# Machine-learning estimates for real and hypothetical materials (not calculations)

Eu2Po2O7 (Pnma) by ML-r2SCAN => CBM effective mass 19.8 m_0